{"formula": "Nb₃Tl₄Ga₃O₁₂", "sg": "P1̄", "xc": "ML-DFT (r2SCAN)", "effective mass of holes [mₑ]": 1.66}
{"formula": "CsLiB₆H₂O₁₁", "sg": "P1̄", "xc": "ML-DFT (r2SCAN)", "effective mass of holes [mₑ]": 13.6}
{"formula": "Li₃Be₆Al₂InS₁₂", "sg": "P1̄", "xc": "ML-DFT (r2SCAN)", "effective mass of holes [mₑ]": 1.50}
{"formula": "BaMg₂Se₃", "sg": "Immm", "xc": "ML-r2SCAN+rVV10", "effective mass of holes [mₑ]": 0.65}